These calculated values have been blurred a little, so none is exact

La2O3 in P-3m1, +4 state of interstitial Zr, hexagonal; approximate HSE06; long-range migration barrier (within the (0 0 1) plane): 1.37 eV
Si in Fd-3m, migration of interstitial tantalum, diamond-cubic, charge +1, unpaired electrons: 2; approximate HSE06; long-range migration barrier (in all three dimensions): 2.24 eV
LiTaO3 in R3c, P migration by the interstitial mechanism, rhombohedral, charge +3; approximate r2SCAN; diffusion barrier (within the (0 0 1) plane): 3.9 eV
YOF (yttrium oxide fluoride) in R3̄m, vanadium diffusing interstitially, rhombohedral, doubly positive, unpaired electrons: 3; approximate DFT-r2SCAN (remark: r2SCAN's barrier changed by +0.32 eV from the smaller supercell to the larger, so it may not be converged in the cell's size; In r2SCAN the search met a form with two or more host atoms on other elements' sites, 3.3 eV under the path's top); 3D migration barrier: 3.8 eV
BAs in F-43m, Cr migration by the interstitial mechanism, zinc-blende, charge +1, unpaired electrons: 5; approximate r2SCAN; migration enthalpy (in all three dimensions): 1.67 eV
GeO2 in P3121, B_i in the +3 charge state, α-quartz; approximate r2SCAN (remark: r2SCAN's barrier changed by +0.32 eV from the smaller supercell to the larger, so it may not be converged in the cell's size); diffusion barrier (along [0 0 1]): 0.73 eV
fluorite-type NiSi2, substitutional Re on the Ni sublattice diffusing with a Ni vacancy; approximate r2SCAN (remark: The final single points moved r2SCAN's barrier by +0.30 eV, so it depends on the k-points, or on which electronic state a run finds; In r2SCAN the search met a form with two or more host atoms on other elements' sites, 2.6 eV under the path's top; The r2SCAN search in 96 sites also met a path whose top is at only about 2.8 eV); migration barrier (in all three dimensions): 5.3 eV
α-Al2O3, Ni(i) in charge state +2, unpaired electrons: 2; approximate r2SCAN (remark: By the program's test, r2SCAN's top is a crossing of two electronic states, and not a smooth saddle); long-range migration barrier (in all three dimensions): 3.11 eV